Surrogate-model predictions

{"formula": "tetragonal CoPt(001)/cubic YPt3(100) junction", "xc": "ML-predicted r²SCAN+rVV10", "work of separation [J/m²]": 4.82}
{"formula": "CuAu(101) on PtSi(210) (MnP structure)", "xc": "ML-predicted r²SCAN+rVV10", "remark": "this method has passed no lab check, and failed one on pairs that react", "work of separation [J/m²]": 2.36}
{"formula": "Fm-3m Cu(111) on P4/mmm CoPt(101)", "xc": "ML-predicted r²SCAN+rVV10", "work of separation [J/m²]": 3.58}
{"formula": "rhombohedral Ti2O3(11-20)/tetragonal NbP(001) junction", "xc": "ML-predicted r²SCAN+rVV10", "work of separation [J/m²]": 2.98}
{"formula": "fcc Pt(110)/rhombohedral BiFeO3(11-20) junction", "xc": "ML-predicted r²SCAN+rVV10", "remark": "this method failed a lab check: work of separation", "work of separation [J/m²]": 2.04}
{"formula": "hexagonal Ru(0001)/trigonal SrMg2Sb2(0001) junction", "xc": "ML-predicted r²SCAN+rVV10", "remark": "this method failed a lab check: work of separation", "work of separation [J/m²]": 2.15}
{"formula": "Fm-3m Rh(110) on P63/mmc Be(0001)", "xc": "ML-predicted r²SCAN+rVV10", "work of separation [J/m²]": 4.79}
{"formula": "I4/mmm HfH2(101) on P-3m1 PdTe2(0001)", "xc": "ML-predicted r²SCAN+rVV10", "work of separation [J/m²]": 1.43}